Surrogate-model predictions

## monoclinic hafnium(IV) oxide, Al atom occupying a Hf lattice site neighboring a Te atom occupying an O lattice site (Al_Hf–Te_O)
ML-estimated HSE results
remark: shallow levels aren't counted
(+3/+1) level relative to the valence band maximum: 1.86 eV

## baddeleyite (zirconium(IV) oxide), Lu atom occupying a Zr lattice site neighboring a Sn atom occupying a Zr lattice site (Lu_Zr–Sn_Zr)
ML-predicted HSE results
remark: shallow levels aren't counted
(0/−1) level relative to the valence band maximum: 0.65 eV